Surrogate-model predictions

{"formula": "monoclinic HfO2", "sg": "P2_1/c", "case": "Be in an interstitial position next to a Sr-for-Hf substitution (Be_i–Sr_Hf)", "xc": "ML-predicted DFT-HSE06", "binding energy (positive if they attract) (between neutral defects) [eV]": 7.58}